Task: estimate the ML-r²SCAN result for a Ru$_3$Fe/a-HfSiO$_4$ stack (remark: a learned potential made the glass; this method failed a lab check).
Answer: effective workfunction Φ$_{eff}$ 4.64 eV

Q: What does ML-r²SCAN give for a V$_\text{S}^{×}$ center in RhBaEu$_2$S$_6$ [P2$_1$/c, no. 14] (S-rich)?
A: The defect formation enthalpy ΔH$_f$ is 0.65 eV.

Q: What does ML-r2SCAN+rVV10 with HSE06 band edges give for cubic CsH(110) contacted by MAX-phase Ti$_2$AlN(0001), lattice match 2 (remark: this method failed a lab check)?
A: The Schottky barrier Φ$_n$ is 0.37 eV.

Q: What does ML-r²SCAN give for the (110) surface of La4ScZn [P4/mmm]?
A: The work function Φ is 2.98 eV.

Q: What does ML-r²SCAN give for InCu$_3$O$_3$ (101) [Pnna, no. 52] (from the bulk band edges)?
A: The VBM depth below vacuum is 4.82 eV.

Task: estimate the ML-r2SCAN+rVV10 result for AlTi$_2$Sc$_5$Se$_9$ [I4/m, no. 87].
Answer: incompressibility 74 GPa

Task: estimate the ML-r2SCAN+rVV10 result for the cubic ZnSe(110)/orthorhombic BaGeO$_3$(001) interface (remark: this method failed a lab check).
Answer: ideal work of separation (W$_{sep}$) 0.57 J/m2

Q: What does ML-r2SCAN+rVV10, without spin-orbit coupling, averaged at 300 K, over all directions give for ScCuSrTe$_3$ [P2$_1$/m, no. 11]?
A: The avg. m$_h$* is 0.49 mₑ.

Q: What does ML-r²SCAN give for V$_2$Ga$_2$S$_5$ [P$\bar{3}$m1, no. 164]?
A: The ion-clamped dielectric constant (r²SCAN) is 7.56.

Q: What does ML-HSE06 on a learned potential's paths give for N vacancy hopping in ordered Sc$_{0.75}$Al$_{0.25}$N [Cm, no. 8] (ion charge: -3, path: the easiest)?
A: The diffusion barrier is 1.75 eV.

Task: estimate the ML-RPBE result for Ti$_{32}$C$_{31}$ (100) [Pm$\bar{3}$m, no. 221].
Answer: RPBE adsorption energy of H -1.00 eV

Q: What does ML-r²SCAN give for amorphous As8Se59S33 (remark: a learned potential made the glass)?
A: The static relative permittivity ε$_r$ is 7.03.